Estimates only: a machine-learned model predicted what each named method would give, and no value below is a calculation or measurement. Some random noise has been added.

Applied to a pair made of a Mo substitutional on Si and a La substitutional on N (MoSi–LaN) in N2OSi2 (Cmc2_1), ML-predicted DFT-HSE06 gives the association energy for neutral defects (positive means attraction) as about 2.8 eV.
Next is one Te atom in place of a host Si atom sitting between the Sc₃In (relaxed from COD 2310365) film and the Si(110) surface (remark: an idealized interface), where ML-predicted DFT-r2SCAN puts the segregation energy per atom (most stable interface position minus a position inside the semiconductor) at about -2.6 eV.
Method: ML-predicted DFT-r2SCAN; property: segregation energy per atom (most stable interface position minus a position inside the semiconductor); structure: an extra Pt atom between lattice sites sitting between the MgGa₂ film and the Si(111) surface (remark: an idealized interface); value: -2.5 eV.
At the ML-predicted DFT-r2SCAN level, the interface segregation energy for K (bcc) on Si(111) with one B atom in place of a host Si atom at the interface (remark: an idealized interface) is about 0.2 eV.
